| formula | method | remark | Young's modulus E [GPa] |
|---|---|---|---|
| non-crystalline In0.75Ge0.25O1.625 | ML-r2SCAN+rVV10 | a learned potential made the glass | 100 |
| amorphous Mg54Si46 oxide | ML-r2SCAN+rVV10 | a learned potential made the glass | 100 |
| non-crystalline Zn0.71La0.17Nb0.12O1.265 | ML-r2SCAN+rVV10 | a learned potential made the glass | 85 |
| non-crystalline C25H42O18Si15 (2.289 g/cc) | ML-r2SCAN+rVV10 | a learned potential made the glass | 115 |
| non-crystalline SiZrLaOxNy (Si:Zr:La = 65:22:13, O:N = 41:59) | ML-r2SCAN+rVV10 | a learned potential made the glass | 141 |
| non-crystalline Si0.69Ba0.28Al0.03O1.705 | ML-r2SCAN+rVV10 | a learned potential made the glass | 55 |
| non-crystalline La0.61Ca0.39O1.305 | ML-r2SCAN+rVV10 | a learned potential made the glass | 70 |
| non-crystalline Hf0.4Zr0.27Ga0.25Lu0.08O1.835 | ML-r2SCAN+rVV10 | a learned potential made the glass | 134 |